Machine-learning estimates, not calculations

ML-r2SCAN+rVV10 gives the hexagonal molybdenum mononitride (10-10)/B1 neodymium monosulfide (100) interface a work of separation of 2.18 J/m².

ML-r2SCAN+rVV10 predicts that the B2 SmRh(100)/CaFe2O4-type strontium yttrium oxide (001) interface (remark: this method failed a lab check: work of separation) has a work of separation of 1.9 J/m².

ML-r2SCAN+rVV10 predicts that the D8m pentatungsten trisilicide (110)/rhombohedral HgIn(01-12) interface has a work of separation of 2.34 J/m².

ML-r2SCAN+rVV10 gives Co(0001) on Bi2O3(−101) (bismite structure) (remark: this method failed a lab check: a work of adhesion's change between two substrates) a work of separation of 1.16 J/m².